Machine-learning estimates, not calculations

Within ML-r²SCAN+rVV10, the body-centered cubic Nb(110)/L12 NbRh$_3$(100) interface is found to have an interfacial work of separation of 5.55 J m⁻². Within ML-r²SCAN+rVV10, the cubic InAs(110)/tetragonal PrOBr(001) interface is found to have an interfacial work of separation of 0.27 J m⁻². Within ML-r²SCAN+rVV10, the face-centered cubic Rh(111)/cubic perovskite SrMnO$_3$(111) interface (remark: this method failed a lab check: work of separation) is found to have an interfacial work of separation of 2.29 J m⁻². an Y(0001) coating on BaF$_2$(110) was studied in ML-r²SCAN+rVV10 (remark: this method failed a lab check: a work of adhesion's change between two substrates), where its interfacial work of separation equals 0.83 J m⁻². Within ML-r²SCAN+rVV10, Pm-3m CoAl(110) on R-3c LaCuO3(11-20) is found to have an interfacial work of separation of 3.8 J m⁻². the oP$_{10}$-CrB$_4$(101)/tetragonal WO$_3$(001) interface was studied in ML-r²SCAN+rVV10 (remark: this method failed a lab check: work of separation), where its interfacial work of separation equals 1.5 J m⁻². P41212 MgAs4(100) on Pca21 CoAsS(010) was studied in ML-r²SCAN+rVV10, where its interfacial work of separation equals 0.44 J m⁻². Within ML-r²SCAN+rVV10, the tetragonal CaHI(001)/tetragonal Ga$_2$AsP(100) [zincblende (110)] interface is found to have an interfacial work of separation of 0.18 J m⁻². the monoclinic MoTe$_2$(001)/rhombohedral MoB$_2$(10-11) interface was studied in ML-r²SCAN+rVV10, where its interfacial work of separation equals 1.53 J m⁻². P4/mbm Hf3Si2(100) on Pmn21 Ag3PSe4(110) was studied in ML-r²SCAN+rVV10 (remark: this method failed a lab check: work of separation), where its interfacial work of separation equals 2.79 J m⁻². Within ML-r²SCAN+rVV10, the tetragonal MoSi$_2$(110)/hexagonal HfB$_2$(10-11) interface is found to have an interfacial work of separation of 3.79 J m⁻². Within ML-r²SCAN+rVV10, the orthorhombic MoP$_2$(010)/TaN(10-10) (P-6m2) interface is found to have an interfacial work of separation of 0.71 J m⁻². the hexagonal MoC(11-20)/body-centered cubic Ta(100) interface was studied in ML-r²SCAN+rVV10, where its interfacial work of separation equals 4.89 J m⁻². Within ML-r²SCAN+rVV10, the hexagonal Zr$_5$Si$_3$(10-10)/tetragonal ZrSiSe(001) interface is found to have an interfacial work of separation of 2.08 J m⁻². the cubic ZrN(100)/cubic ErSb(100) interface was studied in ML-r²SCAN+rVV10, where its interfacial work of separation equals 1.32 J m⁻². Pbcn W2C(010) on P-31m SrSb2O6(11-20) was studied in ML-r²SCAN+rVV10 (remark: this method failed a lab check: work of separation), where its interfacial work of separation equals 3.88 J m⁻². the B1 MgO(100)/tetragonal MnO$_2$(100) interface was studied in ML-r²SCAN+rVV10, where its interfacial work of separation equals 1.08 J m⁻². the tetragonal ZrH$_2$(101)/hexagonal Ta$_2$AlC(0001) interface was studied in ML-r²SCAN+rVV10, where its interfacial work of separation equals 3.44 J m⁻². Pnma Cr3C(001) on P63/mmc Sr(10-11) was studied in ML-r²SCAN+rVV10, where its interfacial work of separation equals 2.41 J m⁻². Within ML-r²SCAN+rVV10, P-3m1 Co2AlSi2(0001) on R-3m Sb(0001) is found to have an interfacial work of separation of 0.68 J m⁻². the cubic LuPd(110)/monoclinic CuAl(001) interface was studied in ML-r²SCAN+rVV10, where its interfacial work of separation equals 2.65 J m⁻². Within ML-r²SCAN+rVV10, the cubic YIr$_2$(100)/hexagonal Ti(0001) interface is found to have an interfacial work of separation of 5.11 J m⁻². Within ML-r²SCAN+rVV10, the body-centered cubic Na(111)/WC-type ZrTe(10-11) interface is found to have an interfacial work of separation of 0.83 J m⁻². Within ML-r²SCAN+rVV10, the C49 HfGe$_2$(010)/tetragonal Mo$_2$B(001) interface is found to have an interfacial work of separation of 4.56 J m⁻².